Learned estimates of DFT results for real and hypothetical materials

| Formula | Symmetry | System | Method | Remark | Result |
|---|---|---|---|---|---|
| Mg<sub>14</sub>Sc<sub>12</sub>Mn<sub>3</sub>SbPt<sub>4</sub> | P-62m, no. 189 | - | ML-DFT-r2SCAN | - | T<sub>MF</sub> 480 K |
| MgLi2In5 | Imm2 | - | ML-r2SCAN+rVV10 | - | average volume per atom 22.1 Å³ per atom |
| Hg<sub>2</sub>GeSe<sub>4</sub> | Fddd, no. 70 | - | ML-r2SCAN+rVV10 | - | vibrational contribution to the free energy at 100 K 13.1 meV atom⁻¹ |
| Mn<sub>2</sub>InCuO<sub>8</sub> | C2/c, no. 15 | at 300 K | ML-DFT-r2SCAN | - | frequency at 90% cumulative lattice thermal conductivity 199 cm⁻¹ |
| VAg<sub>2</sub>LiSe<sub>4</sub> | P-42m, no. 111 | - | ML-r2SCAN+rVV10 | - | energy separation ΔE to the next valence band 0.064 eV |
| ZnN<sub>2</sub>H<sub>4</sub> | P2<sub>1</sub>/c, no. 14 | - | ML-r2SCAN shifted to the HSE06 gap | - | long-wavelength index of refraction 1.65 |
| CuRh<sub>3</sub>Y<sub>2</sub> | R-3m, no. 166 | - | ML-DFT-r2SCAN | - | v<sub>F</sub>,rms 3.90 ×10⁵ m/s |
| C<sub>17</sub>H<sub>13</sub>CuN<sub>3</sub>S<sub>6</sub> | C2, no. 5 | - | ML-r2SCAN+rVV10 | - | universal elastic anisotropy index 3.0 |
| AlSb<sub>0.1875</sub>As<sub>0.8125</sub>/AlSb<sub>0.75</sub>As<sub>0.25</sub> interface, coherently strained to (001)-oriented GaSb | - | - | ML-HSE06 + spin-orbit coupling | - | predicted energy gap of AlAs<sub>0.8125</sub>Sb<sub>0.1875</sub> 1.04 eV |
| RbEuAsS3 | P21/c | at 300 K | ML-r2SCAN+rVV10 | - | thermal diffusivity α (lattice only) 0.355 mm²/s |
| K2NaFeF6 | Fm-3m | - | ML-r2SCAN+U shifted to the HSE06 gap | - | refractive index at a wavelength of 589 nm 1.46 |
| ordered Sr<sub>0.5</sub>Ca<sub>0.5</sub>Se<sub>0.75</sub>S<sub>0.25</sub> | R3m, no. 160 | - | ML-r2SCAN+rVV10 and r2SCAN | - | max. longitudinal piezo coefficient e 0.09 C m⁻² |
| CoTi<sub>4</sub>Ge | P4/mcc, no. 124 | - | ML-DFT-r2SCAN | - | average volume per atom 15.6 Å³ per atom |
| Mg3Pd4Ti4 | I4/mmm | - | ML-DFT-r2SCAN | - | ρλ figure of merit along the worst transport axis 43.0 ×10⁻¹⁶ Ω m² |
| NbFeCaO<sub>5</sub> | C2/c, no. 15 | - | ML-r2SCAN+U | - | density of states effective mass for electrons 3.8 mₑ |
| Zn(0001) on Al-ended Ti2AlN(0001) (211 MAX structure) | - | - | ML-r2SCAN+rVV10 | this method failed a lab check | contact angle 0 degrees |